Surrogate-model predictions

ML-r2SCAN+rVV10 predicts that hexagonal titanium(0001)/chalcopyrite silver aluminum telluride (110) (remark: this method failed a lab check: work of separation) has a work of separation (WoS) of 2.2 J m⁻². ML-r2SCAN+rVV10 gives cubic iridium(111)/hexagonal molybdenum disulfide (0001) (remark: this method failed a lab check: work of separation) a work of separation (WoS) of 1.39 J m⁻². ML-r2SCAN+rVV10 predicts that orthorhombic Cu₃Sn(001)/tetragonal cobalt distannide (110) has a work of separation (WoS) of 2.01 J m⁻². ML-r2SCAN+rVV10 predicts that bcc tungsten(100)/cubic boron arsenide (110) (remark: this method failed a lab check: work of separation) has a work of separation (WoS) of 3.92 J m⁻². ML-r2SCAN+rVV10 predicts that tetragonal diiron boride (101)/Ruddlesden-Popper Ba₂ZrS₄(001) (remark: this method failed a lab check: work of separation) has a work of separation (WoS) of 0.92 J m⁻². ML-r2SCAN+rVV10 predicts that tetragonal titanium trialuminide (101)/cubic iron rhodium (110) has a work of separation (WoS) of 3.69 J m⁻². ML-r2SCAN+rVV10 predicts that P63/mmc Co(10-10) on I-43d Y2C3(100) has a work of separation (WoS) of 2.56 J m⁻². ML-r2SCAN+rVV10 gives P63/mmc NiAs(10-10) on Fd-3m MgRh2O4(110) (remark: this method failed a lab check: work of separation) a work of separation (WoS) of 2.21 J m⁻². ML-r2SCAN+rVV10 gives C15 ScNi₂(100)/body-centered tetragonal indium(001) a work of separation (WoS) of 2.7 J m⁻². ML-r2SCAN+rVV10 predicts that Fm-3m Ir(110) on Pnma NaMgF3(001) (remark: this method failed a lab check: work of separation) has a work of separation (WoS) of 0.9 J m⁻². ML-r2SCAN+rVV10 gives P-421m BaSe3(101) on R-3m TlBiS2(0001) a work of separation (WoS) of 0.43 J m⁻². ML-r2SCAN+rVV10 gives F-43m NiMnSb(110) on Fd-3m Ge(100) (remark: this method failed a lab check: work of separation) a work of separation (WoS) of 2.04 J m⁻². ML-r2SCAN+rVV10 gives CuPd(110) on TiSi(110) (FeB structure) (remark: this method has passed no lab check, and failed one on pairs that react) an interfacial cleavage energy of 3.38 J m⁻². ML-r2SCAN+rVV10 gives the lithium(110)/Al-ended Nb₂AlC(0001) interface (remark: this method has passed no lab check, and failed one on pairs that react) an interfacial cleavage energy of 2.07 J m⁻². ML-r2SCAN+rVV10 predicts that cubic BaNbO₃(110)/Chevrel-phase Mo₃Te₄(011̄2) has a work of separation (WoS) of 0.99 J m⁻². ML-r2SCAN+rVV10 gives NaTl-type LiGa(111)/tetragonal copper zinc germanium sulfide (001) (remark: this method failed a lab check: work of separation) a work of separation (WoS) of 1.16 J m⁻². ML-r2SCAN+rVV10 gives the zirconium(0001)/tantalum monoboride (101) interface (remark: this method has passed no lab check, and failed one on pairs that react) an interfacial cleavage energy of 4.26 J m⁻². ML-r2SCAN+rVV10 gives Cmcm HfSi2(010) on Fm-3m TbAs(100) a work of separation (WoS) of 1.94 J m⁻². ML-r2SCAN+rVV10 gives orthorhombic palladium monogermanide (011)/orthorhombic scandium digermanide (001) a work of separation (WoS) of 1.76 J m⁻². ML-r2SCAN+rVV10 predicts that hexagonal technetium(0001)/cubic potassium bromide (100) (remark: this method failed a lab check: work of separation) has a work of separation (WoS) of 0.49 J m⁻². ML-r2SCAN+rVV10 gives orthorhombic zirconium monosilicide (010)/rhombohedral KHoS₂(101̄4) (remark: this method failed a lab check: work of separation) a work of separation (WoS) of 0.7 J m⁻². ML-r2SCAN+rVV10 gives Ce(111) on MoO2(100) (tugarinovite structure) (remark: this method has passed no lab check, and failed one on pairs that react) an interfacial cleavage energy of 2.93 J m⁻². ML-r2SCAN+rVV10 gives tetragonal copper gallium sulfide (110)/antifluorite potassium sulfide (110) a work of separation (WoS) of 0.71 J m⁻². ML-r2SCAN+rVV10 predicts that cubic indium arsenide (110)/rhombohedral gallium fluoride (101̄4) has a work of separation (WoS) of 0.75 J m⁻². ML-r2SCAN+rVV10 gives P4/mbm Mo3B2(110) on P42/mnm TiO2(110) (remark: this method failed a lab check: work of separation) a work of separation (WoS) of 2.36 J m⁻². ML-r2SCAN+rVV10 gives hexagonal zirconium diboride (101̄1)/hcp thallium(101̄0) a work of separation (WoS) of 1.59 J m⁻². ML-r2SCAN+rVV10 predicts that orthorhombic titanium monosilicide (001)/rhombohedral Bi₂GeTe₄(0001) (remark: this method failed a lab check: work of separation) has a work of separation (WoS) of 0.83 J m⁻². ML-r2SCAN+rVV10 predicts that Pu2C3-type yttrium sesquicarbide (110)/rhombohedral Ba₃Nb₂O₈(011̄2) (remark: this method failed a lab check: work of separation) has a work of separation (WoS) of 1.31 J m⁻². ML-r2SCAN+rVV10 gives Al3Sc(111) on VSi2(0001) (C40 structure) (remark: this method has passed no lab check, and failed one on pairs that react) an interfacial cleavage energy of 2.85 J m⁻². ML-r2SCAN+rVV10 gives fcc thorium(111)/orthorhombic ditungsten carbide (101) a work of separation (WoS) of 4.1 J m⁻². ML-r2SCAN+rVV10 predicts that monoclinic titanium trisulfide (001)/rhombohedral NaInSe₂(101̄4) has a work of separation (WoS) of 0.29 J m⁻². ML-r2SCAN+rVV10 gives hexagonal SrPd₅(112̄1)/hexagonal magnesium(101̄0) a work of separation (WoS) of 2.92 J m⁻².